Estimates, from a fitted model

# ML-estimated band gap [eV]; ML-estimated melting point [K]; ML-estimated thermal conductivity κ [W m⁻¹ K⁻¹]; ML-estimated formation enthalpy [eV/atom]; ML-estimated Debye temperature [K]
CrIrS<sub>4</sub>, 1.00 1457 11 -0.63 348
Cs<sub>0.8</sub>Rb<sub>0.2</sub>NiBr<sub>3</sub>, 2.52 949 0.63 -1.3 137
PtTe<sub>0.05</sub>Se<sub>0.95</sub>, 0.81 1367 6.5 -0.31 198
Ho<sub>2</sub>MnSe<sub>4</sub>, 2.03 1755 2.2 -1.7 210
cesium tetrabromopalladate(II), 1.95 734 0.79 -1.4 110
AlFeLa<sub>3</sub>S<sub>7</sub> (#173), 1.68 1708 1.3 -2.0 276
ITlV, 1.35 998 1.2 -0.36 125
Al<sub>0.3</sub>Ga<sub>0.7</sub>P, 2.35 1747 30 -0.60 457